Estimated by a model fitted to DFT

ML-r2SCAN+rVV10 run on P63/mmc Be(0001) on P4/mmm K2PdCl4(100) (remark: this method failed a lab check: work of separation) finished: work of interfacial separation = 0.18 J/m2
ML-r2SCAN+rVV10 run on strontium (001)–aluminum nitride (11−20) interface (remark: this method failed its lab check) finished: work of separation (WoS) = 1.24 J/m2
ML-r2SCAN+rVV10 run on P63/mmc MnBi(10-10) on Pa-3 ZnSe2(100) (remark: this method failed a lab check: work of separation) finished: work of interfacial separation = 1.16 J/m2
ML-r2SCAN+rVV10 run on strontium (001)–dimolybdenum nitride (101) interface (remark: this method has passed no lab check, and failed one on pairs that react) finished: work of separation (WoS) = 2.37 J/m2
ML-r2SCAN+rVV10 run on Fm-3m SrF2(111) on P-421m BaSe3(100) finished: work of interfacial separation = 0.47 J/m2
ML-r2SCAN+rVV10 run on I4/mmm Sm2O2Te(102) on Fd-3m Si(100) finished: work of interfacial separation = 1.4 J/m2
ML-r2SCAN+rVV10 run on Pm-3m MgAu(100) on Fm-3m LiI(100) (remark: this method failed a lab check: work of separation) finished: work of interfacial separation = 0.45 J/m2
ML-r2SCAN+rVV10 run on orthorhombic titanium monosilicide (001) on an orthorhombic ScAlN2 (010) [wurtzite (10-10)] substrate (remark: this method failed a lab check: work of separation) finished: work of interfacial separation = 1.95 J/m2